Crystal & Method & Density [g/cm^3] \\
\hline
amorphous germanium-silicon-tellurium-selenium (15 at.% Ge, 14 at.% Si, 57 at.% Te and 14 at.% Se) & an ML model of a learned potential & 4.6 \\
amorphous arsenic-tellurium-selenium (68 at.% As, 21 at.% Te and 11 at.% Se) & an ML model of a learned potential & 4.9 \\
amorphous La₁₉.₆Al₁₇.₆Y₂.₈O₆₀ & an ML model of a learned potential & 4.9 \\
amorphous Al₁₉.₄Ti₁₁.₇Ge₅.₅O₆₃.₄ & an ML model of a learned potential & 3.6 \\
amorphous gallium-arsenic-tellurium (10 at.% Ga, 5 at.% As and 85 at.% Te) & an ML model of a learned potential & 5.6 \\
amorphous germanium-silicon-antimony-selenium-sulfur (27 at.% Ge, 10 at.% Si, 3 at.% Sb, 15 at.% Se and 45 at.% S) & an ML model of a learned potential & 3.1 \\
amorphous germanium-arsenic-selenium (8 at.% Ge, 46 at.% As and 46 at.% Se) & an ML model of a learned potential & 4.3 \\
amorphous Y₂₁.₂Si₁₇.₆Sc₂O₃₇.₃N₂₁.₉ & an ML model of a learned potential & 4.3 \\
amorphous Si64Al28Ti8 oxynitride with 27% N & an ML model of a learned potential & 2.7 \\
amorphous Y57Si43 oxynitride with 38% N & an ML model of a learned potential & 4.3 \\
amorphous La₂₀.₂Si₉.₉Al₈O₆₂ & an ML model of a learned potential & 4.8 \\
amorphous As83La17 oxide & an ML model of a learned potential & 4.1 \\
amorphous Si90La10 oxynitride with 19% N & an ML model of a learned potential & 2.9 \\
amorphous germanium-tellurium-selenium (9 at.% Ge, 11 at.% Te and 80 at.% Se) & an ML model of a learned potential & 4.3 \\
amorphous Mg₃₆.₅Y₅Ta₄.₁O₅₄.₃ & an ML model of a learned potential & 4.1 \\
amorphous silicon-tellurium-selenium-sulfur (18 at.% Si, 27 at.% Te, 25 at.% Se and 30 at.% S) & an ML model of a learned potential & 3.5 \\
amorphous gallium-germanium-silicon-sulfur (24 at.% Ga, 12 at.% Ge, 13 at.% Si and 51 at.% S) & an ML model of a learned potential & 3.0 \\
amorphous silicon-antimony (82 at.% Si and 18 at.% Sb) & an ML model of a learned potential & 4.1 \\
amorphous Si₂₁.₈Sc₁₅.₂O₅₆.₁N₆.₉ & an ML model of a learned potential & 2.9 \\
amorphous Sb24As13Se63 & an ML model of a learned potential & 4.9 \\
amorphous germanium-tellurium-selenium (16 at.% Ge, 50 at.% Te and 34 at.% Se) & an ML model of a learned potential & 4.9 \\
amorphous selenium-sulfur (55 at.% Se and 45 at.% S) & an ML model of a learned potential & 3.2 \\
amorphous arsenic-antimony-selenium-sulfur (20 at.% As, 34 at.% Sb, 39 at.% Se and 7 at.% S) & an ML model of a learned potential & 5.0 \\
amorphous Y45Si36Mg19 oxide & an ML model of a learned potential & 3.9 \\
amorphous Ta₂₀.₅Mg₁₄.₂O₆₅.₃ & an ML model of a learned potential & 6.1 \\
amorphous Sb78Y22 oxide & an ML model of a learned potential & 4.6 \\
amorphous Sr₂₆.₁Si₁₆O₅₈ & an ML model of a learned potential & 3.9 \\
amorphous Ta58Si42 oxynitride with 40% N & an ML model of a learned potential & 5.8 \\
amorphous Ga₃₁.₆Ta₆O₆₂.₄ & an ML model of a learned potential & 4.9 \\
amorphous arsenic-tellurium (21 at.% As and 79 at.% Te) & an ML model of a learned potential & 5.7 \\
Si0.59Al0.41O0.993N0.535 glass & an ML model of a learned potential & 2.8 \\
amorphous Si49Al34La17 oxide & an ML model of a learned potential & 3.2 \\